At the ML-r2SCAN level, orthorhombic TaMn$_{2}$AsP$_{2}$ in Amm2 shows an unscreened plasma frequency of 1.91 eV.
At the ML-r2SCAN level, tetragonal AgZr$_{2}$S$_{4}$ in I4/mmm shows an unscreened plasma frequency of 3.05 eV.
According to ML-r²SCAN, from the Fermi surface, orthorhombic ScHfB$_{3}$ in Cmcm has an average Drude plasma frequency of 4.33 eV.
According to ML-r2SCAN, tetragonal VCu$_{5}$Al$_{2}$ in P4/mmm has an unscreened plasma frequency of 3.55 eV.
At the ML-r²SCAN+rVV10 level, monoclinic Y$_{8}$CaCu$_{2}$ in C2/m shows an unscreened plasma frequency of 1.63 eV.
At the ML-r2SCAN level, tetragonal Y$_{4}$Lu$_{2}$Ag$_{2}$Pb$_{7}$C$_{4}$ in P4/mmm shows an unscreened plasma frequency of 4.16 eV.
At the ML-r²SCAN+rVV10 level, monoclinic Ca$_{6}$BaAs$_{5}$ in C2/m shows an unscreened plasma frequency of 1.50 eV.
According to ML-r2SCAN, monoclinic ordered Mg$_{3}$In$_{0.5}$Ga$_{1.5}$ in P2$_{1}$/m has an unscreened plasma frequency of 6.07 eV.